ML-r2SCAN+rVV10 predicts that P4_2/mnm TaO2(100) on top of I4_1/amd GdVO4(110) (remark: this method failed a lab check) has a work of separation of 1.64 J m⁻².